| Crystal | Symmetry | Method | rms band velocity at the Fermi level [×10⁵ m/s] |
|---|---|---|---|
| Nb2SnAs | Cmcm, orthorhombic | ML-r2SCAN | 4.01 |